Machine-learning estimates for materials that may not exist (not calculations):

ML-r2SCAN predicts that Ga<sub>2</sub>CuNi<sub>3</sub>Ge<sub>6</sub> in R-3m has a reflectance at 650 nm of 62.4 %.

ML-r2SCAN+rVV10 predicts that ScGeSe in P4/nmm has a reflectance at 650 nm of 46.6 %.

ML-r2SCAN+rVV10 gives PrMo<sub>6</sub>Se<sub>8</sub> in R-3 a reflectance at 650 nm of 42.7 %.

ML-r2SCAN gives Sc<sub>4</sub>Ir<sub>3</sub>Si in Pmm2 a reflectance at 650 nm of 57.8 %.

ML-r2SCAN predicts that Nb<sub>4</sub>GeAs<sub>2</sub>P in P-6m2 has a reflectance at 650 nm of 52.3 %.

ML-r2SCAN predicts that V<sub>12</sub>Rh<sub>3</sub>Pd in Pmmm has a reflectance at 650 nm of 70.0 %.

ML-r2SCAN gives ThPd in Pnma a reflectance at 650 nm of 62.9 %.

ML-r2SCAN+rVV10 predicts that InSn<sub>5</sub>Te<sub>6</sub> in C2/m has a reflectance at 650 nm of 70.1 %.